Properties predicted by machine learning for real and hypothetical materials (not calculations)

| crystal | method | remark | Young's modulus [GPa] |
|---|---|---|---|
| amorphous 64.3HfO2–18.7TiO2–9.4Nb2O5–7.6Ga2O3 (mol%) | ML-r²SCAN+rVV10 | a learned potential made the glass | 129 |